Machine-learning estimates, not calculations

h-BN in P63/mmc, Be on B's site next to F on N's site by ML-HSE06 -> association energy for p-type limit, EF = Ev (positive if bound) 3.04 eV